Estimates from a network trained on simulations (not first-principles results)

| Crystal | Symmetry | System | Theory | Remark | Result |
|---|---|---|---|---|---|
| Ca5Si2N6 | C2/m | Fe on Ca's site | ML-r2SCAN with HSE06 band edges | further charges may be stable | (0/−1) thermodynamic transition level above the valence band edge 3.0 eV |
| Pt3AuZn2 intermetallic | P4/mmm, No. 123 | - | ML-r2SCAN, quasi-harmonic to first order | - | average linear CTE at room temperature (r2SCAN) 13 ppm/°C |